Task: estimate the ML-r2SCAN meta-GGA result for Ba2CuTi2O7 (space group P-421m).
Answer: hole mass (in the ab plane) 5 m_e